compound  method  Schottky barrier height for electrons [eV]
V(110) on HfSiO4(101) (zircon structure)  ML-r2SCAN+rVV10 with HSE06 band edges  2.6